# Learned estimates of DFT results (not first-principles results)

| crystal | functional | remark | effective work function [eV] |
|---|---|---|---|
| a-ZrO₂ with a crystalline Ag₃Re overlayer, with 7 interfacial O atoms per nm² | ML-r2SCAN | a learned potential made the glass; this method failed a lab check | 5.43 |
| Co3Ir on amorphous Al2O3 | ML-r2SCAN | a learned potential made the glass; this method failed a lab check | 4.59 |
| largely disordered LuZn on amorphous ZrO2 | ML-r2SCAN | a learned potential made the glass; this method failed a lab check | 3.54 |
| a-Al₂O₃ with a crystalline NbMoN₂ overlayer, with 4.5 interfacial O atoms per nm² | ML-r2SCAN | a learned potential made the glass; this method failed a lab check | 5.36 |